Estimates for ideal, clean interfaces

crystal  method  ideal work of separation [J/m²]
ZnSe (110) covered by Mg2Si (110)  surrogate r²SCAN+rVV10  0.7